Output of a DFT surrogate for known or invented materials.

With ML-r²SCAN, we obtain for YEr3Al2Ni2Ge in No. 1 a (ρλ)_max (worst transport axis) of 35 ×10⁻¹⁶ Ω m². Calculations on BaCoInGe in No. 129 with ML-r²SCAN yield a (ρλ)_max (worst transport axis) of 126 ×10⁻¹⁶ Ω m². With ML-r²SCAN, we obtain for TaNi4Pt in No. 12 a (ρλ)_max (worst transport axis) of 16 ×10⁻¹⁶ Ω m². Calculations on Ca10Ti2Zn2FeRh21 in Cmmm with ML-r²SCAN yield a (ρλ)_max (worst transport axis) of 42 ×10⁻¹⁶ Ω m².